Surrogate-model predictions

ML-estimated r2SCAN+rVV10 run on Fm-3m silver(100)/P4/mmm BaNb4O6(100) junction finished: work of separation W_sep = 2.09 J m⁻²